## Ta3Ni4Pt2 (P-3m1)
ML-DFT (r2SCAN) results
mean acoustic wave velocity: 2.36 km/s

## ordered CdTe0.8Se0.2 (P3m1)
ML-r²SCAN+rVV10 shifted to the HSE06 gap results
refractive index n in the crystallographic c direction at λ = 589 nm: 2.88

## PrSr2Se (Cmcm)
ML-r²SCAN+rVV10 results
reflectivity at the dip: 28.5 %

## Y2AgAuP2 (P-6m2)
ML-r²SCAN+rVV10 results
B: 95 GPa

## Y3Mg3MnIr2 (P-62m)
ML-DFT (r2SCAN) results
worst-axis resistivity scaling figure of merit ρ_0 × λ: 31.0 ×10⁻¹⁶ Ω m²

## MnZnFe7O2F20 (P2_1/m)
ML-r²SCAN+U results
volume dependence of the magnetic moment, ∂ln m/∂ln V: 0.06

## Ga2Au6In (P-3m1)
ML-DFT (r2SCAN) results
volume-normalized absorption cross section of a small nanosphere in water (400–700 nm): 16.8 μm²/μm³

## KLiZnO2 (P-42m)
ML-r²SCAN shifted to the HSE06 gap results
Δn at 589 nm: 0.027